Learned estimates of DFT results for real and hypothetical materials (not simulated directly).

[ML-r2SCAN with hybrid band edges] amorphous Sn0.8Nd0.2O1.9 on GaN (remark: a learned potential made the glass; this method failed a lab check; 4f levels left out): electron barrier height = -0.78 eV